Surrogate-model predictions for materials that may not exist (not simulated directly).

- Nd2Ge2O7 in P1, No. 1: ML-r²SCAN and HSE06 electronic polarisability 16.6 Å³ per formula unit
- Mg5In6O14 (magnesium indium oxide) in Cmc21, No. 36: ML-hybrid DFT (HSE06) electronic polarisability 32.8 Å³ per formula unit
- Si6Au2S13 in R-3c: ML-hybrid DFT (HSE06) electronic polarisability 62.2 Å³ per formula unit
- Ca3Ni11B2O24 in P3m1, No. 156: ML-r²SCAN+U and HSE06 electronic polarisability 50.7 Å³ per formula unit
- LiCo(BrO4)F in P-1: ML-r²SCAN+U and HSE06 electronic polarisability 9.4 Å³ per formula unit
- BaCuF6 (barium copper fluoride) in P-1, No. 2: ML-r²SCAN and HSE06 electronic polarisability 10.9 Å³ per formula unit
- BaCaMgP2 (barium calcium magnesium phosphide) in Cmc21, No. 36: ML-r²SCAN and r²SCAN+rVV10 electronic polarisability 22.0 Å³ per formula unit
- MgCdZn2S4 (magnesium cadmium zinc sulfide) in I-42m, No. 121: ML-hybrid DFT (HSE06) electronic polarisability 23.1 Å³ per formula unit